Values estimated by a neural network (not first-principles results).

The (101) facet of BaInSb (Cm) was studied in ML-r2SCAN+rVV10, where its VBM depth below vacuum equals 3.44 eV. Within ML-r2SCAN meta-GGA, the (010) facet of Be$_{2}$SiON$_{2}$ (Pmc2$_{1}$) is found to have a VBM depth below vacuum of 6.31 eV. Within ML-r2SCAN meta-GGA, the (102) surface of Ni2ScTi2NbO10 (Pbcm) is found to have a VBM depth below vacuum of 6.17 eV. The (001) facet of Li$_{3}$TlTiSe$_{4}$ (Pnma) was studied in ML-r2SCAN+rVV10, where its VBM depth below vacuum equals 5.74 eV. The (21-34) surface of Y3GaO6 (R-3) was studied in ML-r2SCAN meta-GGA, where its VBM depth below vacuum equals 4.85 eV. The (101) facet of Ba$_{3}$TiO$_{5}$ (I4/mcm) was studied in ML-r2SCAN meta-GGA, where its VBM depth below vacuum equals 4.22 eV. Within ML-r2SCAN meta-GGA, the (10-1) facet of KLiHfTe$_{3}$ (P2$_{1}$/m) is found to have a VBM depth below vacuum of 3.43 eV. Within ML-r2SCAN meta-GGA, the (100) surface of Cu5O8 (C2/m) is found to have a VBM depth below vacuum of 6.84 eV. The (01-12) facet of LaBF$_{6}$ (R-3) was studied in ML-r2SCAN meta-GGA, where its VBM depth below vacuum equals 9.88 eV. The (201) surface of AlN (P42/mnm) was studied in ML-r2SCAN meta-GGA, where its VBM depth below vacuum equals 5.58 eV. Within ML-r2SCAN meta-GGA, the (01-12) surface of RaPb2TeO2 (P-3m1) is found to have a VBM depth below vacuum of 3.96 eV. Within ML-r2SCAN meta-GGA, the (001) facet of Ca$_{7}$CdMg$_{16}$Sb$_{16}$ (C2/m) is found to have a VBM depth below vacuum of 4.18 eV.